Estimates for ideal, clean interfaces

Within surrogate r²SCAN+rVV10, cubic RbBr(100)/cubic SrS(100) is found to have a work per unit area to separate the interface into two free surfaces of 0.24 J m⁻².
hexagonal PtSb(10-10)/hexagonal Zr5Ge3(10-10) was studied in surrogate r²SCAN+rVV10, where its work per unit area to separate the interface into two free surfaces equals 2.91 J m⁻².
Within surrogate r²SCAN+rVV10, zircon-type YVO4(100)/hexagonal WS2(0001) is found to have a work per unit area to separate the interface into two free surfaces of 0.27 J m⁻².
Fm-3m HoN(100) on P42/mnm MgF2(100) was studied in surrogate r²SCAN+rVV10, where its work per unit area to separate the interface into two free surfaces equals 0.5 J m⁻².
Within surrogate r²SCAN+rVV10, H-phase Ti2AlN(0001)/L12 VRh3(110) is found to have a work per unit area to separate the interface into two free surfaces of 5.46 J m⁻².
Within surrogate r²SCAN+rVV10, hexagonal Tc(0001)/cubic RuS2(100) (remark: this method failed a lab check: work of separation) is found to have a work per unit area to separate the interface into two free surfaces of 2.76 J m⁻².
Cu3Au(111) on TiSi2(001) (C49 structure) was studied in surrogate r²SCAN+rVV10 (remark: this method has passed no lab check, and failed one on pairs that react), where its reversible work per unit area to separate the interface into two free surfaces equals 2.82 J m⁻².
Within surrogate r²SCAN+rVV10, hexagonal CaIn2P2(0001)/rhombohedral RbNdS2(0001) is found to have a work per unit area to separate the interface into two free surfaces of 0.33 J m⁻².
Within surrogate r²SCAN+rVV10, orthorhombic BaAg2(011)/C49 ZrSi2(001) is found to have a work per unit area to separate the interface into two free surfaces of 1.37 J m⁻².
tetragonal WB(001)/tetragonal Ta2Si(211) was studied in surrogate r²SCAN+rVV10, where its work per unit area to separate the interface into two free surfaces equals 4.72 J m⁻².
Within surrogate r²SCAN+rVV10, Pm-3m LaSn3(111) on Pm-3n Mo3Si(100) is found to have a work per unit area to separate the interface into two free surfaces of 2.73 J m⁻².
Within surrogate r²SCAN+rVV10, hexagonal ScB2(10-11)/tetragonal AcOBr(001) (remark: this method failed a lab check: work of separation) is found to have a work per unit area to separate the interface into two free surfaces of 0.37 J m⁻².
tetragonal Pt3Ge(211)/hexagonal TaB2(0001) was studied in surrogate r²SCAN+rVV10, where its work per unit area to separate the interface into two free surfaces equals 4.92 J m⁻².
Fd-3m Si(111) on F-43m GaP(111)A was studied in surrogate r²SCAN+rVV10, where its work per unit area to separate the interface into two free surfaces equals 1.98 J m⁻².
rhombohedral NaNO3(10-11)/monoclinic HfZrO4(102) [ferroelectric hafnia (210)] was studied in surrogate r²SCAN+rVV10, where its work per unit area to separate the interface into two free surfaces equals 0.95 J m⁻².
tetragonal Pt2Si(101)/hexagonal Pt2B(10-10) was studied in surrogate r²SCAN+rVV10, where its work per unit area to separate the interface into two free surfaces equals 2.87 J m⁻².
Within surrogate r²SCAN+rVV10, Fm-3m InTe(111) on Pmc21 ScAlN2(100) [wurtzite (11-20)] (remark: this method failed a lab check: work of separation) is found to have a work per unit area to separate the interface into two free surfaces of 0.9 J m⁻².
Within surrogate r²SCAN+rVV10, Pnma PdGe(111) on P6/mmm YB2(10-10) is found to have a work per unit area to separate the interface into two free surfaces of 3.07 J m⁻².
body-centered cubic Li(110)/MgCu2-type ScNi2(111) was studied in surrogate r²SCAN+rVV10, where its work per unit area to separate the interface into two free surfaces equals 2.24 J m⁻².
tetragonal Mn2Au(110)/tetragonal Ag2BaGeS4(110) was studied in surrogate r²SCAN+rVV10 (remark: this method failed a lab check: work of separation), where its work per unit area to separate the interface into two free surfaces equals 1.29 J m⁻².
Within surrogate r²SCAN+rVV10, cubic LuRh2(100)/tetragonal Y2BiO2(001) is found to have a work per unit area to separate the interface into two free surfaces of 2.97 J m⁻².
CuZn(110) on Sr-ended SrVO3(001) (cubic perovskite structure) was studied in surrogate r²SCAN+rVV10 (remark: this method has passed no lab check, and failed one on pairs that react), where its reversible work per unit area to separate the interface into two free surfaces equals 0.96 J m⁻².
Within surrogate r²SCAN+rVV10, rhombohedral MgCN2(01-12)/matlockite-type BaHCl(001) is found to have a work per unit area to separate the interface into two free surfaces of 0.3 J m⁻².
Within surrogate r²SCAN+rVV10, scheelite HfGeO4(112)/rhombohedral RbSmO2(0001) is found to have a work per unit area to separate the interface into two free surfaces of 0.69 J m⁻².
tetragonal TaAs(103)/rhombohedral Sr2NI(0001) was studied in surrogate r²SCAN+rVV10 (remark: this method failed a lab check: work of separation), where its work per unit area to separate the interface into two free surfaces equals 0.22 J m⁻².
Within surrogate r²SCAN+rVV10, face-centered cubic Pd(100)/orthorhombic BaMgF4(010) (remark: this method failed a lab check: work of separation) is found to have a work per unit area to separate the interface into two free surfaces of 0.54 J m⁻².
cubic ZrIr3(100)/tetragonal TeO2(100) was studied in surrogate r²SCAN+rVV10 (remark: this method failed a lab check: work of separation), where its work per unit area to separate the interface into two free surfaces equals 3.13 J m⁻².
Within surrogate r²SCAN+rVV10, full-Heusler Co2FeAl(100)/stannite-type Cu2CdSnTe4(001) (remark: this method failed a lab check: work of separation) is found to have a work per unit area to separate the interface into two free surfaces of 2.31 J m⁻².
Within surrogate r²SCAN+rVV10, orthorhombic Sr2Ta2O7(010)/orthorhombic LaGaO3(110) is found to have a work per unit area to separate the interface into two free surfaces of 1.02 J m⁻².
cubic Na2S(110)/cubic BaSe(100) was studied in surrogate r²SCAN+rVV10, where its work per unit area to separate the interface into two free surfaces equals 0.37 J m⁻².
cubic YPt3(110)/tetragonal KN3(112) was studied in surrogate r²SCAN+rVV10 (remark: this method failed a lab check: work of separation), where its work per unit area to separate the interface into two free surfaces equals 1.07 J m⁻².
hexagonal PdTe(10-10)/β-ThCl4(101) was studied in surrogate r²SCAN+rVV10 (remark: this method failed a lab check: work of separation), where its work per unit area to separate the interface into two free surfaces equals 0.26 J m⁻².